ML-DFT-r2SCAN gives NaHg4V3O12 (space group Cc) an electron effective mass me* along the c direction of 1.02 m_e. ML-DFT-r2SCAN gives Gd3BO6 (space group Cmc21) an electron effective mass me* along the c direction of 6.5 m_e. ML-DFT-r2SCAN gives NaScSe₂ (space group #166) an electron effective mass me* along the c direction of 1.04 m_e. ML-r²SCAN+rVV10 predicts that RbInOS (space group #12) has an electron effective mass me* along the c direction of 0.34 m_e. ML-r²SCAN+rVV10 gives ordered K₂Sn₀.₅Ge₀.₅As₂ (space group #72) an electron effective mass me* along the c direction of 0.84 m_e. ML-DFT-r2SCAN gives CsCdPdF5 (space group Imma) an electron effective mass me* along the c direction of 1.89 m_e. ML-r²SCAN+U predicts that Ca₄Cr₂Fe₂Ge₄O₁₇ (space group #14) has an electron effective mass me* along the c direction of 1.21 m_e. ML-r²SCAN+rVV10 predicts that KSrF2Br (space group Cmcm) has an electron effective mass me* along the c direction of 0.46 m_e. ML-r²SCAN+U predicts that Ca₂Y₆Hf₄Cr₃AsO₂₄ (space group #2) has an electron effective mass me* along the c direction of 6.9 m_e. ML-DFT-r2SCAN predicts that beta-AlF₃ has an electron effective mass me* along the c direction of 0.61 m_e. ML-DFT-r2SCAN predicts that ordered Al₂CTe₀.₅S₀.₅ (space group #82) has an electron effective mass me* along the c direction of 0.44 m_e. ML-r²SCAN+rVV10 predicts that Ca(CH₃)(H₅FC)₂ (space group #14) has an electron effective mass me* along the c direction of 0.79 m_e. ML-r²SCAN+rVV10 predicts that Cs₃AsBr₆ (space group #84) has an electron effective mass me* along the c direction of 1.05 m_e. ML-DFT-r2SCAN predicts that K₂HfH₆ (space group #189) has an electron effective mass me* along the c direction of 1.28 m_e. ML-DFT-r2SCAN predicts that CsNa₂LaN₂ (space group #139) has an electron effective mass me* along the c direction of 0.46 m_e. ML-r²SCAN+U predicts that Cs2Co4GeO8 (space group P3) has an electron effective mass me* along the c direction of 13.6 m_e.